Machine-learning estimates for known or invented materials (not simulated directly).

K2ThCl6 in P42/mnm, No. 136 was studied in ML-hybrid DFT (HSE06), where its predicted minimum direct band gap equals 6.50 eV.

PbCoVO5 in C2/c, No. 15 was studied in ML-r²SCAN+U, where its SOC-corrected formation energy equals -1.78 eV per atom.

Te(Zn) in Zn4TeS3 in P-43m, No. 215 (in the growth that favours it most) was studied in ML-r²SCAN with HSE06 band edges (remark: further charges may be stable), where its defect formation energy at the valence band maximum (q = -1) equals 4.18 eV.

Within ML-DFT (r2SCAN), Mg2PtHg6 in P-3m1, No. 164 is found to have a T_vis of a 10 nm film of 21.4 %.